These calculated values have been blurred a little, so none is exact

wurtzite GaN (P63mc), single In atom replacing Ga as a nearest neighbour of a single F atom replacing N by approximate HSE06 => +2/0 transition level relative to the CBM (downward) 1.22 eV
monoclinic ZrO2, yttrium on the zirconium site beside a hafnium atom occupying a zirconium site by approximate HSE06 => depth of the +1/0 level below the CBM 4.62 eV
wurtzite BeO (P63mc), first-neighbour pair formed by a vacancy left by a missing Be atom and a vacancy on the Be sublattice by approximate HSE06 (remark: v_Be–v_Be can rearrange into a lower defect) => 0/-1 thermodynamic level below the CBM 7.78 eV
bulk 2H-MoS2, Mo vacancy adjacent to P at a site normally held by S by approximate HSE06 (remark: P_S–v_Mo(-1) can rearrange into a lower defect; P_S–v_Mo can rearrange into a lower defect) => -1/-2 level below the conduction band minimum 0.55 eV